Within ML-r2SCAN with HSE06 band edges, substitutional F on the O site in lanthanum yttrium oxide (Pnma, no. 62) (at the defect's most favorable μ limit) (remark: further charges may be stable) is found to have a ΔHf (EF = E_VBM + Eg/2) of -0.7 eV. Within ML-DFT (r2SCAN), the (112) surface of LuGe3H5Os3 (I41/a) is found to have an ionization potential (IP) of 4.8 eV. Within ML-r2SCAN with hybrid band edges, a-LaSmO3/GaN (remark: a learned potential made the glass; this method failed a lab check; 4f levels left out) is found to have a conduction band offset (barrier for electrons) of 1.5 eV. Within ML-r2SCAN+rVV10, non-crystalline gallium-germanium-selenium (24 at.% Ga, 8 at.% Ge and 68 at.% Se) (remark: a learned potential made the glass) is found to have a modulus of elasticity of 24 GPa.